A fitted model's guesses for real and hypothetical materials (not first-principles results).

Calculations on the Cu<sub>6</sub>Sn<sub>5</sub>(100)/SiC(110) [F-43m] interface with ML-r2SCAN+rVV10 yield a dipole potential step across the interface of -0.72 eV.

With ML-r2SCAN meta-GGA, we obtain for Ti<sub>11</sub>NbSb<sub>4</sub>As<sub>2</sub>C<sub>6</sub> [P-3m1, trigonal] a R at λ = 633 nm of 51.8 %.